Neural-network predictions for known or invented materials (not simulated directly):

Calculations on double-layer PbBi$_{2}$Te$_{4}$ with ML-r2SCAN+rVV10 (remark: this method failed a lab check) yield an interlayer separation energy of 0.31 J m-2.

Calculations on double-layer GeS$_{2}$ with ML-r2SCAN+rVV10 (remark: this method failed a lab check) yield an interlayer separation energy of 0.24 J m-2.